Hf on c-BN(110) by ML-DFT (r2SCAN) → interfacial energy 1.33 J/m²
CuGa2 on top of GaAs(001) by ML-DFT (r2SCAN) → interfacial energy 0.75 J/m²
Sn on ZnTe(110) by ML-DFT (r2SCAN) → interfacial energy 0.45 J/m²
TaGe2 on top of Ge(111) by ML-DFT (r2SCAN) → interfacial energy 1.32 J/m²
YIn3 on top of BAs(110) by ML-DFT (r2SCAN) → interfacial energy 0.58 J/m²
VIr3 on Si(110), with segregated Er by ML-DFT (r2SCAN) → interfacial energy -0.59 J/m²
Ti2AlN on top of Ge(001) by ML-DFT (r2SCAN) → interfacial energy -0.28 J/m²
WC on CdTe(110) by ML-DFT (r2SCAN) → interfacial energy 2.58 J/m²